ML-r2SCAN+rVV10 gives the (010) face of Sr2As2S6 (space group No. 14) a specific surface energy of 0.41 J/m2.
ML-DFT-r2SCAN gives Rb3CaZn2F9 (space group No. 164) a formation energy per atom of -3.14 eV atom⁻¹.
ML-DFT-HSE06 predicts that C20H22Ag2F12O4Te4 (space group P-1) has a predicted Eg of 3.30 eV.
ML-RPBE gives the (01-14) face of Y2CuGa3Ge (space group No. 164) an adsorption energy of atomic oxygen at the GGA-RPBE level of -1.55 eV.
ML-DFT-r2SCAN predicts that a dilute P solute in Ga (space group Fm-3m) has a heat of solution ΔH_sol from the pure element of 0.72 eV.
ML-r2SCAN with HSE06 band edges predicts that an iodine dopant on an oxygen site (I_O) in BaTiZr3O9 (space group No. 188) (remark: further charges may be stable) has a transition level ε(1-/0) measured from the VBM of 4.27 eV.
ML-DFT-r2SCAN predicts that Mg3Sn2Ge4O15 (space group C2/c) (remark: without LO-TO splitting) has a highest optical phonon frequency at Γ of 883 cm^-1.
ML-r2SCAN+rVV10 predicts that orthorhombic perovskite BaTiO3(100) on top of MgAl2C2(0001) (remark: this method failed a lab check) has a work of separation W_sep of 1.83 J/m2.
ML-r2SCAN+rVV10 gives Sr2PdO3(001) on top of KNdTe2(10-14) (remark: this method failed a lab check) a work of separation W_sep of 0.68 J/m2.
ML-r2SCAN+rVV10 with HSE06 band edges gives Ir(001) on SrMoO4(001) a Schottky barrier height for electrons of 1.40 eV.
an ML model of the study of a defect (r2SCAN+rVV10, against HSE06's band edges, with one trapped carrier's self-interaction removed) predicts that a titanium dopant on a tellurium site (Ti_Te) in Cd2TeSe (space group No. 115) (remark: further charges may be stable) has a ΔHf of the defect at EF = E_VBM + Eg/2 in its most favorable growth limit of 2.61 eV.
ML-r2SCAN+rVV10 with HSE06 band edges predicts that the SrTe(100)/BaZrO3(110) heterointerface has a hole barrier from SrTe into BaZrO3 of 2.63 eV.
ML-DFT-r2SCAN gives HgPt2AuO6 (space group No. 65) a plasma frequency ωp of 2.30 eV.
ML-DFT-HSE06 predicts that a carbon dopant on a nitrogen site (C_N) in PtN2Se2 (space group No. 12) (remark: further charges may be stable) has a transition level ε(1-/0) measured from the VBM of 1.52 eV.
ML-DFT-HSE06 predicts that Mg3Cr2S6 (space group No. 163) has a predicted Eg of 2.35 eV.
ML-r2SCAN+rVV10 gives bilayer LiMnPO3F(OH) (remark: this method failed a lab check) an ideal work of separation of 0.453 J/m2.
ML-r2SCAN+rVV10 gives the (10-14) face of CrIr2S2O3 (space group No. 146) (from the bulk band edges) an ionization energy of 5.37 eV.
ML-r2SCAN+rVV10 predicts that Mn2TlF (space group Pmmn) has a predicted Eg of 0.00 eV.
ML-DFT-HSE06 gives the (111) face of BP4O7N3 (space group No. 9) (from the bulk band edges) an ionization energy of 8.74 eV.
ML-r2SCAN with HSE06's shift gives amorphous Ti48Al44Ge8 oxide (remark: a learned potential made the glass; this method failed a lab check) a predicted Tauc bandgap Eg of 4.21 eV.
ML-r2SCAN+rVV10 predicts that melt-quenched amorphous Si0.85Al0.1B0.05O1.624N0.201 (remark: a learned potential made the glass) has an energy of formation from the elements of -2.70 eV atom⁻¹.
ML-DFT-r2SCAN gives the (11-26) surface of La3Be6Fe2Ru2 (space group R-3) a specific surface energy of 1.26 J/m2.
ML-r2SCAN with HSE06 band edges predicts that N on S's site in AgAlS2 (space group I-42d) (in the growth that favours it most) (remark: further charges may be stable) has a formation energy (EF = Eg/2) of 2.01 eV.
ML-r2SCAN+rVV10, quasi-harmonic to first order gives NaAlTl2SiTe6Ru (space group No. 121) a r²SCAN orientation-averaged coefficient of linear thermal expansion at room temperature of 19.8 ppm/°C.
ML-r2SCAN+rVV10 with HSE06 band edges predicts that ferroelectric orthorhombic HfO2(210) contacted by PdTe2(0001) (remark: this method failed a lab check) has a Schottky barrier height for electrons of 3.24 eV.
ML-r2SCAN with hybrid band edges gives the InGaAs2/Si0.7B0.3O1.85 interface (remark: a learned potential made the glass; this method failed a lab check) an electron barrier height of 4.88 eV.
ML-DFT-HSE06 gives the (110) face of Ba2ZnAsP (space group No. 36) (from the bulk band edges) an ionization energy of 2.68 eV.
ML-DFT-HSE06 gives phosphorus on the chlorine site (P_Cl) in Ca3PCl3 (space group No. 221) (remark: further charges may be stable) a transition level ε(0/1+) measured from the VBM of 0.52 eV.
ML-r2SCAN+rVV10 predicts that the (20-1) face of FePd2Te6 (space group No. 12) has an E_vac − EF of 4.93 eV.
ML-DFT-HSE06 predicts that the (011) face of Ca3Sb2O6 (space group No. 2) (from the bulk band edges) has an ionization energy of 5.30 eV.
ML-DFT-r2SCAN predicts that Sc6Ti4IrN9 (space group No. 12) has a bulk modulus B of 229 GPa.
ML-r2SCAN+rVV10 with HSE06 band edges gives ScTaO4(110) contacted by ZrRu(111) (remark: this method failed a lab check) a Schottky barrier height for electrons of 1.29 eV.